Surrogate-model predictions

Task: estimate the ML-predicted r2SCAN+rVV10 result for InGaN<sub>2</sub>(010) [wurtzite (10-10)]/Cu<sub>2</sub>ZnGeSe<sub>4</sub>(001).
Answer: work of separation W<sub>sep</sub> 1.2 J m⁻²

Task: estimate the ML-predicted r2SCAN+rVV10 result for LaPd<sub>3</sub>(100)/PtSn(10-10).
Answer: work of separation W<sub>sep</sub> 2.8 J m⁻²

Task: estimate the ML-predicted r2SCAN+rVV10 result for CuGaS<sub>2</sub>(110)/Sr<sub>3</sub>BiN(110).
Answer: work of separation W<sub>sep</sub> 1.3 J m⁻²

Task: estimate the ML-predicted r2SCAN+rVV10 result for Nb(110)/LiZnP(110) (remark: this method failed a lab check: work of separation).
Answer: work of separation W<sub>sep</sub> 2.5 J m⁻²